Approximate values: calculated results with some random noise added.

In this work, the (-3/-1) level's depth below the conduction band minimum for P on Si's site next to a vacancy of O in alpha-quartz SiO2 (P3221) (remark: P_Si–v_O(-3) is lower with its parts further apart; P_Si–v_O(-3) may not be converged; at or just beyond a band edge in HSE06) at the approximate HSE06 level is -0.5 eV.
For a system consisting of Ge on (001)-oriented Si0.25Ge0.75 with Mg occupying Ge or Si lattice sites at the interface (1.59×10¹⁴ cm⁻²) (remark: the alloy is an ordered stand-in), the approximate r²SCAN segregation energy E_seg from the Si0.25Ge0.75 interior is -0.2 eV.
Going by approximate r²SCAN, the segregation energy E_seg from the In0.5Ga0.5P interior for substitutional Bi on the P site at the In0.5Al0.5P/In0.5Ga0.5P(001) interface (1.55×10¹⁴ cm⁻²) should be 0.0 eV.
The pairing energy (neutral defects, energy cost of separating the pair) for the oxygen-magnesium pair (O_{i}–Mg_{Si}) in 4H-carborundum, according to approximate HSE06, is about 1.3 eV.
The approximate HSE06 acceptor ionization energy (-1/0) for the zirconium-gallium pair (ZrSi–GaSi) in α-quartz silicon(IV) oxide is 1.64 eV.
We consider the zinc-lithium pair (ZnGa–LiZn) in monoclinic indium gallium zinc oxide (InGaZnO4) (P2/m, ordered alloy phase), for which the approximate PBE0 pairing energy ((Li_{Zn}-Zn_{Ga})^{-1} formed from Li_{Zn}^{-1} + Zn_{Ga}^{0}, energy cost of separating the pair) is about 0.14 eV.
In the case of Fm-3m TaN(100) on R-3m Ba3V2O8(01-12) (remark: this method failed a lab check: a barrier's change between two metals on one substrate), the electron injection barrier from approximate r2SCAN+rVV10 with HSE06 band edges is 0.74 eV.
Density functional theory with approximate r2SCAN+rVV10 with HSE06 band edges puts the ΔEv (film relative to the substrate) for I-42d CuInS2(110) on Fm-3m CeO2(110) at 1.95 eV.
Based on approximate r2SCAN with hybrid band edges, the ΔEv (semiconductor relative to the insulator) for amorphous Al0.7Nb0.3O1.8 on monolayer WS2 (remark: a learned potential made the glass; this method failed its lab check) is estimated at 3.39 eV.
